At the ML-r²SCAN level, monoclinic Ga8Ir2Ni (C2/m) shows a reflectivity at the bottom of the spectral dip of 47.7 %.